formula & space group & system & theory & result \\
\hline
Sc5Ni6Ti & Immm & - & ML-r2SCAN meta-GGA & interband ε2 (2 eV) 8.3 \\
niobium pentoxide (Nb2O5) & C2/m & (100)-oriented surface & ML-r2SCAN meta-GGA & filled surface states above valence top 0.98 eV \\